ML-r2SCAN+rVV10 predicts that Cs₂LaPuS₄ (P2/m) has a distance to the next conduction band of its spin of 0.02 eV. ML-r²SCAN gives KHf₂S₄ (Pmmn) a predicted band gap with spin-orbit coupling of 0.00 eV. ML-r²SCAN gives PrOBr (praseodymium oxide bromide) (P4/nmm) a hole mass (along c) of 1.88 m_e. ML-r²SCAN predicts that Ni₆InTe₃ (Cmcm) has a size of the spin polarisation at Fermi level of 2.0 %. ML-r²SCAN predicts that LiGe₂N₃ (Cmc2₁) has a predicted gap slope with log volume of -6.63 eV. ML-r²SCAN gives Sr₂RhCuGa₆ (R3̄m) an elastic constant (C33) of 121 GPa. ML-r²SCAN predicts that ScCrIr₄Ge₂ (P4/mmm) has a formation energy with spin-orbit coupling of -0.49 eV/atom. ML-r2SCAN+U gives Ba2NiSeO6 (Fm-3m) a transverse sound speed of 3.41 km/s. ML-r²SCAN predicts that LiZn₂MnSe₄ (I4̄2m) has a resistivity times mean free path along best axis of 37.1 ×10⁻¹⁶ Ω m². ML-r²SCAN gives Y₂ZrGePdSe₇ (P4₂/mmc) an electronic polarisability of 51.6 Å³ per formula unit. ML-HSE06 predicts that Co₂PtNb₄Se₁₂ (C2/m) has a predicted band gap with spin-orbit coupling of 0.04 eV. ML-r2SCAN+rVV10 gives orthorhombic CaB₂O₄(001) on top of rhombohedral Bi₂Se₃(0001) an interface dipole of -0.08 eV. ML-r²SCAN predicts that Sc₄HgC₂O (P6̄m2) has a lowest plasma frequency of 0.39 eV. ML-r²SCAN predicts that Cs₃AuSn₄ (Pmmn) has a total infrared intensity of 295 km/mol. ML-r²SCAN predicts that Ti₂Ir₂C (P4/mbm) has an absorption of a small sphere in water (400 to 700 nm) of 8.72 μm²/μm³. ML-r²SCAN gives SrVF₇ (P2₁/m) an isochoric specific heat at 298 K of 0.673 J/(g K).